Mo5O14F2 (No. 8), (010) surface / ML-r2SCAN+rVV10 / ionization energy: 8.53 eV
Sr3Al2O6 (I4/mmm), (001) surface / ML-r2SCAN / ionization energy: 3.65 eV
Tl3CuTeS (No. 199), (100) surface / ML-r2SCAN+rVV10 / ionization energy: 4.24 eV
Cs2ThPu3O12 (No. 12), (31-3) surface / ML-r2SCAN / ionization energy: 4.94 eV
SrSc2TiS6 (No. 162), (2-1-14) surface / ML-r2SCAN / ionization energy: 5.96 eV
InVUO6 (No. 186), (10-10) surface / ML-r2SCAN / ionization energy: 5.01 eV
MnGeSeO6 (No. 150), (01-11) surface / ML-r2SCAN / ionization energy: 6.24 eV
GdCrGeO5 (No. 55), (010) surface / ML-r2SCAN+U / ionization energy: 5.62 eV
BaTeS (Pnma), (201) surface / ML-r2SCAN / ionization energy: 4.24 eV
BiMoO4F (P21/c), (10-2) surface / ML-r2SCAN+rVV10 / ionization energy: 7.67 eV
InGeSe3 (No. 148), (10-14) surface / ML-r2SCAN+rVV10 / ionization energy: 5.88 eV
Mg2AlO2(LaO3) (No. 55), (010) surface / ML-r2SCAN / ionization energy: 5.29 eV